# Surrogate-model predictions for known or invented materials (not first-principles results)

Ti44VZn7Sn8 (space group Pmmn, no. 59); ML-r²SCAN; incompressibility: 114 GPa
monolayer PbI2 on ZrSiSe; ML-r2SCAN+rVV10 with HSE06 band edges (remark: this method failed a lab check); ΦBn: 0.70 eV
Th2Zn4InAl3 (space group P-4m2, no. 115); ML-r²SCAN; plasma frequency ωp: 3.56 eV
Y3Tm3UO12 (space group P321, no. 150); ML-r²SCAN; G-modulus: 64 GPa
C2/m Nb6C5(11-1) on F-43m NbFeSb(110); ML-r2SCAN+rVV10 with HSE06 band edges (remark: this method failed a lab check); ΦBn: 0.54 eV
Na5P(010) surface (space group Pmmn, no. 59); ML-r²SCAN; work function: 2.47 eV
Bi6Zr3TeO18 (space group P1, no. 1), O vacancy (V_O); ML-DD-RSH-CAM (remark: further charges may be stable); (+1/0) defect level above the top of the valence band: 3.04 eV
ML WS2 contacted by Fe(110); ML-r2SCAN+rVV10 with HSE06 band edges (remark: this method failed a lab check); ΦBn: 0.78 eV
strontium tantalum oxynitride(010) surface (space group Ama2, no. 40); ML-r2SCAN+U+rVV10; ionisation energy: 5.29 eV
Fm-3m TaN(100) on Pbca ZnAs(100); ML-r2SCAN+rVV10 (remark: this method failed a lab check); work of separation per unit area: 1.33 J/m^2
vanadium pentasulfide(001) surface (space group Pnma, no. 62); ML-r²SCAN; ionisation energy: 5.85 eV
monolayer WS2 on Ir(100); ML-r2SCAN+rVV10 with HSE06 band edges (remark: this method failed a lab check); ΦBn: 0.94 eV
Rb3NaTe2 (space group Ibam, no. 72); ML-HSE; estimated electronic band gap: 2.60 eV
Bi7Ta3O18 (space group P1), interstitial S; an ML model of the study of a defect (r2SCAN, against HSE06's band edges) (remark: further charges may be stable); ΔHf of the defect at EF = E_VBM + Eg/2 in its most favorable growth limit: 2.01 eV
La2Pt2Ge (space group Immm, no. 71); ML-r²SCAN; plasma frequency ωp: 2.96 eV
Ba5CaScNb3 (space group Cmmm, no. 65); ML-r²SCAN; incompressibility: 16.1 GPa
monolayer ZrS3 on Bi(0001); ML-r2SCAN+rVV10; unrelaxed work of adhesion: 0.31 J/m^2
InGa7As8 (space group F-43m, no. 216), Cr atom occupying an In lattice site (Cr_In), in the growth that favours it most; ML-r2SCAN with HSE06 band edges (remark: further charges may be stable); defect formation energy E^f for a mid-gap Fermi level: 1.14 eV
interface between AlLu and HfO2; ML-r²SCAN (remark: a learned potential made the glass); unrelaxed W_sep: 3.29 J/m^2
OsSrTeO6(100) surface (space group P42nm, no. 102); ML-r²SCAN; surface energy: 0.78 J/m^2
LiCd2AlS4 (space group P1, no. 1); ML-r2SCAN+rVV10; formation enthalpy: -1.12 eV atom⁻¹
CoAl(110) bonded to ScN(001) (rock salt structure); ML-r2SCAN+rVV10 (remark: this method failed a lab check); interface separation energy: 1.58 J/m^2
junction between InAs and In0.75Al0.25As0.6875P0.3125, (110) orientation, at the in-plane lattice constant of ZnS0.5Te0.5; ML-HSE06+SOC (remark: this method failed a lab check); electron barrier from InAs into In0.75Al0.25As0.6875P0.3125: 0.48 eV
Zr0.71Al0.19Si0.1O1.2N0.47 glass; ML-r²SCAN (remark: a learned potential made the glass); DC dielectric constant: 21.6